| Formula | Symmetry | Method | Hole mass [m_e] |
|---|---|---|---|
| triclinic Ca₂CuP₂H₄O₉ | P1̄, #2 | ML-DFT (r2SCAN) | 17.4 |
| orthorhombic copper magnesium selenide Cu₂MgSe₂ | Pnnm, #58 | ML-DFT (r2SCAN) | 0.77 |
| tetragonal Ba₈Sb₄H₂O | I4/mmm, #139 | ML-DFT (r2SCAN) | 0.42 |
| CaTiF6 | Fm-3m | ML-DFT (r2SCAN) | 6.4 |
| C11H21I2O5P | P21 | ML-r2SCAN+rVV10 | 9.4 |
| triclinic RbLiPuIn₃S₆ | P1̄, #2 | ML-DFT (r2SCAN) | 6.6 |
| triclinic titanium niobium fluoride TiNbF₆ | P1̄, #2 | ML-r2SCAN+U | 7.1 |
| SrNbCoNiO6 | P-1 | ML-DFT (r2SCAN) | 6.2 |
| rhombohedral Sr₆Ge₅As₁₆ | R3c, #161 | ML-DFT (r2SCAN) | 1.24 |
| CaEu(SH)2Cl2 | P3m1 | ML-DFT (r2SCAN) | 30.2 |
| LiZn4As3 | R-3m | ML-DFT (r2SCAN) | 0.43 |
| monoclinic cesium neodymium tetraphosphate | P2₁/c, #14 | ML-DFT (r2SCAN) | 24.7 |
| triclinic Ac₆La₃PuNp₂O₂₄ | P1̄, #2 | ML-DFT (r2SCAN) | 8.2 |
| monoclinic Al₈I₇ClO₈ | Cm, #8 | ML-r2SCAN+rVV10 | 1.50 |
| trigonal silver bismuth selenide | P3₁12, #151 | ML-r2SCAN+rVV10 | 0.47 |
| C10H12N4OSe | P-1 | ML-r2SCAN+rVV10 | 7.2 |